| Compound | Method | Remark | Hole barrier from the first layer into the second [eV] |
|---|---|---|---|
| β-Al₁.₂₅In₀.₂₅Ga₀.₅O₃–β-AlIn₀.₅Ga₀.₅O₃ heterointerface, (010) orientation, at the in-plane lattice constant of β-Al₁.₅Ga₀.₅O₃ | an ML model of a dielectric-dependent hybrid+SOC | this method failed a lab check | -0.15 |
| LaAl0.5Sc0.5O3/SrHf0.5Sn0.5O3 on BaSn0.25Ti0.75O3(001) | an ML model of a dielectric-dependent hybrid+SOC | this method failed a lab check | 0.69 |
| LaSc₀.₅In₀.₅O₃–KTaO₃ heterointerface, (001) orientation, at the in-plane lattice constant of PbSnO₃ | an ML model of a dielectric-dependent hybrid+SOC | this method failed a lab check | -0.13 |
| β-(Al₀.₃₇₅Ga₀.₆₂₅)₂O₃–β-Al₀.₂₅In₀.₂₅Ga₁.₅O₃ heterointerface, (010) orientation, at the in-plane lattice constant of β-Ga₂O₃ | an ML model of a dielectric-dependent hybrid+SOC | this method failed a lab check | 0.01 |
| β-(Al₀.₆₂₅Ga₀.₃₇₅)₂O₃–β-(Al₀.₇₅Ga₀.₂₅)₂O₃ heterointerface, (010) orientation, at the in-plane lattice constant of β-Ga₂O₃ | an ML model of a dielectric-dependent hybrid+SOC | this method failed a lab check | 0.07 |
| PbSn0.5Ti0.5O3/AgNbO3 on La0.5Bi0.5ScO3(001) | an ML model of a dielectric-dependent hybrid+SOC | this method failed a lab check | -0.06 |
| LaSc0.5In0.5O3/Sr0.5Ca0.5ZrO3 on LaInO3(001) | an ML model of a dielectric-dependent hybrid+SOC | this method failed a lab check | 0.54 |
| NaSbO₃–CaSnO₃ heterointerface, (001) orientation, at the in-plane lattice constant of KTaO₃ | an ML model of a dielectric-dependent hybrid+SOC | this method failed a lab check | 0.14 |
| Sr₀.₅Ca₀.₅SnO₃–LaInO₃ heterointerface, (001) orientation, at the in-plane lattice constant of Sr₀.₅Pb₀.₅Zr₀.₂₅Hf₀.₇₅O₃ | an ML model of a dielectric-dependent hybrid+SOC | this method failed a lab check | -0.78 |
| β-(Al₀.₇₅Ga₀.₂₅)₂O₃–β-Al₀.₅In₀.₂₅Ga₁.₂₅O₃ heterointerface, (001) orientation, at the in-plane lattice constant of β-Al₀.₅Ga₁.₅O₃ | an ML model of a dielectric-dependent hybrid+SOC | this method failed a lab check | -0.37 |
| BaSn₀.₂₅Ti₀.₇₅O₃–Ba₀.₅Sr₀.₅TiO₃ heterointerface, (001) orientation, at the in-plane lattice constant of LaScO₃ | an ML model of a dielectric-dependent hybrid+SOC | this method failed a lab check | -0.31 |
| Sr₀.₅Pb₀.₅HfO₃–SrZr₀.₂₅Hf₀.₇₅O₃ heterointerface, (001) orientation, at the in-plane lattice constant of KTaO₃ | an ML model of a dielectric-dependent hybrid+SOC | this method failed a lab check | 1.22 |
| PbSnO₃–Ba₀.₅Sr₀.₅Sn₀.₇₅Ge₀.₂₅O₃ heterointerface, (001) orientation, at the in-plane lattice constant of PbSnO₃ | an ML model of a dielectric-dependent hybrid+SOC | this method failed a lab check | 0.92 |
| PbTiO3/YGa0.75Lu0.25O3 on LaScO3(001) | an ML model of a dielectric-dependent hybrid+SOC | this method failed a lab check | 1.05 |
| Ba0.5Sr0.5Hf0.75Ti0.25O3/KNbO3 on Sr0.5Pb0.5Sn0.5Ti0.5O3(001) | an ML model of a dielectric-dependent hybrid+SOC | this method failed a lab check | -0.34 |
| KTaO₃–CaZr₀.₇₅Ti₀.₂₅O₃ heterointerface, (001) orientation, at the in-plane lattice constant of KNbO₃ | an ML model of a dielectric-dependent hybrid+SOC | this method failed a lab check | 0.16 |